Hf3W7O20 (P-6m2); ML-DFT-r2SCAN; incompressibility 224 GPa
TaSeS (I$\bar{4}$m2, #119); ML-r²SCAN+rVV10; incompressibility 50.4 GPa
LaBiSe$_{3}$ (Pnma, #62); ML-r²SCAN+rVV10; incompressibility 57 GPa
AgAuAl$_{2}$Se$_{4}$ (P1, #1); ML-DFT-r2SCAN; incompressibility 45.2 GPa